Estimated by a model fitted to DFT

Compound & Method & Remark & Work of separation W$_{sep}$ [J/m²] \\
\hline
W (110) deposited on Ni$_{2}$B (101) (CuAl2 structure) & ML-predicted r2SCAN+rVV10 & this method has passed no lab check, and failed one on pairs that react & 5.09 \\
Re (10$\bar{1}$0)/CoSi (110) junction & ML-predicted r2SCAN+rVV10 & - & 4.22 \\